# Approximate values from a learned model for materials that may not exist (not first-principles results)

ML-DFT (r2SCAN) gives a Nb3W/amorphous SiO2 gate stack (remark: a learned potential made the glass; this method failed a lab check) a gate electrode EWF of 3.95 eV.

ML-DFT (r2SCAN) gives an isolated Rh solute atom in hexagonal Ru (P63/mmc) an E_sol relative to the pure solute element of 0.04 eV.

ML-DFT (r2SCAN) predicts that a crystalline Zr3ScC4/amorphous Al2O3 gate stack, interfacial oxygen 4.5 nm⁻² (remark: a learned potential made the glass; this method failed a lab check) has a gate electrode EWF of 3.68 eV.

ML-r2SCAN+rVV10, quasi-harmonic to first order predicts that HfPd2 (Pnnm) has an average linear CTE at 300 K (r2SCAN) of 9.8 ppm/K.